Estimates, from a fitted model

# ML-estimated melting point T_m [K]; ML-estimated Debye characteristic temperature [K]
Gd6InNb2: 1354 200
CuEr(PSe3)2: 1075 180
TiNi$_2$Si: 1796 370
BaCl3: 829 210
ILa$_4$ (I4/mmm): 1458 170
GdFe: 1334 240
SrAl2SiS6 (R3): 1339 330
SbSe$_2$Pb$_2$F$_3$: 871 180
Ca3Ti2Ga6: 1268 320
AgSe: 867 150
SrTi$_2$Ge$_2$Rh$_8$: 1766 330
K$_{0.6}$Cs$_{0.4}$Cl (Fm$\bar{3}$m): 946 180
Li$_2$Ca(CO$_3$)$_2$: 1071 510
AgSi: 952 310
Ce2SbZn5 (Cmcm): 1388 260
N$_{20}$Te$_7$: 432 190
NdAuO$_3$: 1728 320
BeAg2F4: 758 200
VIn$_2$: 1174 260
rubidium monophosphide (Pbam): 893 190
CrAgB: 1599 440
Ge$_2$Sn$_7$ (P$\bar{6}$2m): 536 200
lithium neodymium iodide (Li₃NdI₆): 800 150
KHgBr$_3$: 570 130
CsAg: 576 95
VIrSi: 2064 410
Ti21Nb6P11: 2175 500
Cs$_8$P$_6$O$_{19}$: 1078 220
NaYb$_4$As$_3$C: 1576 210
Cs3Cd2HCl8: 715 160
Ho0.6Zr0.4: 1503 200
CoK: 695 140